Calculated results with some random noise added

| Formula | Symmetry | System | Method | Remark | Result |
|---|---|---|---|---|---|
| alpha-Al2O3 | R-3c | C on O's site next to Hf on Al's site | approximate HSE06 | - | association energy for C_O(+1) + Hf_Al(+1) → C_O–Hf_Al(+2) 0.09 eV |
| monoclinic HfO2 | P21/c | Sr on Hf's site next to interstitial H | approximate HSE06 | the host may rearrange around Sr_Hf–H_i(+1) | (+1/-1) level measured from the valence band maximum 0.7 eV |